According to ML-DFT-r2SCAN, amorphous SiO2/HfO2 with a mixed-oxide dipole layer (75% W, 25% Sr) (remark: a learned potential made the glass; this method failed a lab check; the HfO2 is largely crystalline) has a Vth change of -0.499 V.
According to ML-DFT-r2SCAN, crystalline Mo3TiN4 on an a-ZrO2 substrate (remark: a learned potential made the glass; this method failed a lab check) has a Φm,eff of 3.80 eV.
At the ML-r2SCAN+rVV10 level, cubic FeNi3(110) covered by bct In(110) (remark: this method failed a lab check) shows an ideal work of separation of 3.07 J m-2.
According to ML-r2SCAN with hybrid band edges, a-AlN/InAs (remark: a learned potential made the glass; this method failed a lab check) has a conduction band discontinuity (AlN minus InAs) of 2.38 eV.